Surrogate-model predictions

## PtTe(0001) [R3̄m] grown on SiO₂(100) [P4₁2₁2]
surrogate r2SCAN+rVV10 results
remark: this method failed a lab check: work of separation
work of separation: 1.05 J/m²

## V₃B₂(201) [P4/mbm] grown on Co₂MnGe(110) [Fm3̄m]
surrogate r2SCAN+rVV10 results
work of separation: 5.23 J/m²

## P42/mnm RuO2(100) on Ia-3 Dy2O3(110)
surrogate r2SCAN+rVV10 results
remark: this method failed a lab check: work of separation
work of separation: 1.54 J/m²

## TaB(001) [Cmcm] grown on Fe(110) [Im3̄m]
surrogate r2SCAN+rVV10 results
work of separation: 4.27 J/m²

## I41/amd YSi2(103) on Im-3m W(110)
surrogate r2SCAN+rVV10 results
work of separation: 3.7 J/m²

## Pa-3 PdSb2(100) on C2/m Sc2Si2O7(010)
surrogate r2SCAN+rVV10 results
remark: this method failed a lab check: work of separation
work of separation: 0.55 J/m²

## Pnma CaH2(100) on I4/mmm Ba2HfS4(001)
surrogate r2SCAN+rVV10 results
work of separation: 0.52 J/m²

## VTc(110) [Pm3̄m] grown on BaTiF₆(112̄0) [R3̄m]
surrogate r2SCAN+rVV10 results
remark: this method failed a lab check: work of separation
work of separation: 0.66 J/m²

## Co₂MnSi(111) [Fm3̄m] grown on CuInO₂(011̄2) [R3̄m]
surrogate r2SCAN+rVV10 results
remark: this method failed a lab check: work of separation
work of separation: 2.2 J/m²

## NdHg(111) [Pm3̄m] grown on Zr₂N₂S(0001) [P6₃/mmc]
surrogate r2SCAN+rVV10 results
remark: this method failed a lab check: work of separation
work of separation: 1.5 J/m²

## P-3m1 Ta2C(0001) on Fm-3m NdSb(100)
surrogate r2SCAN+rVV10 results
work of separation: 2.46 J/m²

## CuTe(001) [Pmmn] grown on VB(001) [Cmcm]
surrogate r2SCAN+rVV10 results
work of separation: 1.37 J/m²

## Ni₃Sn₄(100) [C2/m] grown on NaYS₂(0001) [R3̄m]
surrogate r2SCAN+rVV10 results
remark: this method failed a lab check: work of separation
work of separation: 0.98 J/m²

## TmTl(111) [Pm3̄m] grown on Ga₂O₃(101̄1) [R3̄c]
surrogate r2SCAN+rVV10 results
remark: this method failed a lab check: work of separation
work of separation: 3.11 J/m²

## Ca(110) [Fm3̄m] grown on Pd(110) [Fm3̄m]
surrogate r2SCAN+rVV10 results
work of separation: 3.74 J/m²

## Ti₂GaC(0001) [P6₃/mmc] grown on Ba₄As₂O(101) [I4/mmm]
surrogate r2SCAN+rVV10 results
remark: this method failed a lab check: work of separation
work of separation: 1.54 J/m²

## RuB₂(001) [Pmmn] grown on Rb₂O(110) [Fm3̄m]
surrogate r2SCAN+rVV10 results
remark: this method failed a lab check: work of separation
work of separation: 1.73 J/m²

## Im-3m Ta(111) on Im-3m Fe(100)
surrogate r2SCAN+rVV10 results
work of separation: 4.61 J/m²

## Na(110) on MgB-terminated aluminium diboride-structured MgB₂(101̄4)
surrogate r2SCAN+rVV10 results
remark: this method has passed no lab check, and failed one on pairs that react
work of separation: 1.06 J/m²

## Pbcn Mo2C(111) on R-3 BaSnF6(11-20)
surrogate r2SCAN+rVV10 results
remark: this method failed a lab check: work of separation
work of separation: 0.78 J/m²

## SiGe(110) [F4̄3m] grown on HfSe₃(001) [P2₁/m]
surrogate r2SCAN+rVV10 results
work of separation: 0.48 J/m²

## HfO₂(110) [Pca2₁] grown on Ba₂ZrS₄(001) [I4/mmm]
surrogate r2SCAN+rVV10 results
work of separation: 1.45 J/m²

## 6H SiC(0001)A grown on SnS₂(0001) [P3̄m1]
surrogate r2SCAN+rVV10 results
work of separation: 1.13 J/m²

## Ti₅Se₄(110) [I4/m] grown on Ti₅Si₄(001) [P4₁2₁2]
surrogate r2SCAN+rVV10 results
work of separation: 2.33 J/m²

## Li(110) [Im3̄m] grown on CaBr₂(110) [Pnnm]
surrogate r2SCAN+rVV10 results
remark: this method failed a lab check: work of separation
work of separation: 0.42 J/m²

## Sr(111) on ZrO2(110) (polar orthorhombic hafnia structure)
surrogate r2SCAN+rVV10 results
remark: this method failed a lab check: a work of adhesion's change between two substrates
work of separation: 1.35 J/m²

## Cu(001) on spinel-structured MgGa₂O₄(001)
surrogate r2SCAN+rVV10 results
remark: this method failed a lab check: a work of adhesion's change between two substrates
work of separation: 0.95 J/m²

## Li(110) on Ta-terminated TaN(0001) (tungsten carbide type)
surrogate r2SCAN+rVV10 results
remark: this method has passed no lab check, and failed one on pairs that react
work of separation: 2.66 J/m²

## AuSn(0001) [P6₃/mmc] grown on CaZnF₄(112) [I4₁/a]
surrogate r2SCAN+rVV10 results
remark: this method failed a lab check: work of separation
work of separation: 0.48 J/m²

## Imm2 Cu2SnTe3(010) on P63/m Si3N4(11-20)
surrogate r2SCAN+rVV10 results
remark: this method failed a lab check: work of separation
work of separation: 1.08 J/m²

## InGaP₂(001) [P4̄m2] [zincblende (100)] grown on RbGeI₃(110) [Pm3̄m]
surrogate r2SCAN+rVV10 results
work of separation: 0.27 J/m²

## TaAs(101) [I4₁md] grown on ScSi(111) [Cmcm]
surrogate r2SCAN+rVV10 results
work of separation: 2.37 J/m²